Machine-learning estimates, not calculations

ML-predicted HSE06 run on 2H-MoS2, substitutional Se on the S sublattice next to Zr replacing a Mo atom finished: charge-neutral pair binding energy = -0.06 eV
surrogate HSE06 run on cubic diamond (C), Li_C-P_C pair finished: binding energy of the neutral pair = 5.76 eV
surrogate HSE06 run on antiferrodistortive SrTiO3, Zr-on-Ti substitution directly beside a single W atom replacing Ti finished: pair binding energy for a Fermi level at mid-gap = -0.06 eV
ML-HSE06 run on beta-Ga2O3, Cd on the Ga sublattice as a nearest neighbour of one Sn atom in place of a host Ga atom finished: binding energy of the neutral pair = 3.71 eV
ML-predicted HSE06 run on monoclinic HfO2, Be on Hf's site next to K on Hf's site finished: binding energy (positive if they attract) (Be_Hf(-2) + K_Hf(-1) → Be_Hf–K_Hf(-3)) = 1.77 eV
surrogate HSE06 run on rhombohedral perovskite LaAlO3, S_O-C_i pair finished: binding energy (positive if they attract) (S_O(0) + C_i(-2) → S_O–C_i(-2)) = 0.45 eV
ML-predicted HSE06 run on cubic BN, B on N's site next to Zr on B's site (remark: shallow levels aren't counted) finished: ε(0/-1) − E_V = 2.97 eV
surrogate HSE06 run on α-quartz GeO2, substitutional S on the O sublattice paired with interstitial F finished: binding energy, neutral complex from neutral partners = 1.61 eV